Read every value below as a machine-learned estimate of what the stated method would give, not as a calculation or measurement. Some random noise has been added.

In ML-estimated HSE06, the interstitial trapping energy associated with silicon containing the Cu_i defect attached to a single As2V defect (remark: all defects neutral) is 3.5 eV.
Modelling an interface between Er (hcp) and Si(001) containing an extra vanadium atom between lattice sites (remark: an idealized interface) with ML-estimated r2SCAN, one finds that the minimum segregation energy (interface minus semiconductor interior, at the most favourable site) is -2.2 eV.
Using ML-estimated r2SCAN, we find that the energy of segregation (dopant at the optimal interface site minus dopant in the semiconductor) for one Sb atom in place of a host Si atom located at the Si(001)/Rh2Sb boundary (remark: an idealized interface) is -1.1 eV.
With ML-estimated HSE06, the pair binding strength (energy by which the neutral pair lies below its separate neutral constituents) for Au on the Hf sublattice next to the Ru_i defect in HfO2 (P21/c) is 4.9 eV.
Checked the ML-estimated HSE06 pairing energy (isolated neutral defects minus neutral pair, positive if bound) for an interstitial Pd atom in the first coordination shell of the H-on-As substitution in AlAs and got 2.5 eV.
At the ML-estimated r2SCAN level, the segregation energy (negative when the best interface site is more stable than a site inside the semiconductor) for Bi on a host lattice site where Pt3Sn (relaxed from COD 1523555) meets Ge(001) (remark: an idealized interface) is about -1.3 eV.
Estimated impurity-modified work of separation for an interface holding 4.5 C atoms per square nanometre between Ir(111) and OsB2(110) (ruthenium diboride structure) (remark: not checked against measurements) (ML-estimated r2SCAN): about 2.3 J/m2.
The ML-estimated HSE06 result for the pair dissociation energy (energy needed to split the neutral pair into isolated neutral defects) of the first-neighbour pair formed by a single Fe atom replacing Si and interstitial Li in silicon is 1.3 eV.
The ML-estimated r2SCAN data give the bulk-to-interface segregation energy for the Sb_Si substitutional defect at the interface that Si(001) forms with HfH2 (remark: an idealized interface) as -0.53 eV.
In the case of Mo(110) on B-ended TiB2(0001) (aluminium diboride structure) with N at 13.4 atoms per nm² between them (remark: this method has passed no lab check, and failed one on pairs that react), the relaxed work of separation (impurity left on the energetically preferred surface) from ML-estimated r2SCAN+rVV10 is about 2.7 J/m².
